Properties predicted by machine learning for materials that may not exist.

Calculations on a film of Pb(001) on CaF2(111) with ML-r²SCAN+rVV10 (remark: this method failed a lab check) yield a work of separation W_sep of 0.24 J/m².

Calculations on a film of Sn(100) on Sr-terminated SrZrO3(010) with ML-r²SCAN+rVV10 (remark: this method failed a lab check) yield a work of separation W_sep of 0.67 J/m².